{"formula": "Pd₁₅AuSb₄", "sg": "P4/mmm", "xc": "ML-r²SCAN", "speed of sound (transverse waves) [km s⁻¹]": 2.06}
{"formula": "C4H2OS4", "sg": "P21/c", "xc": "ML-r2SCAN+rVV10", "speed of sound (transverse waves) [km s⁻¹]": 1.83}